Machine-learning estimates for real and hypothetical materials (not first-principles results).

At the ML-HSE06 hybrid DFT level, Y3SnPCO6 (Imm2) shows an electronic permittivity of 4.8.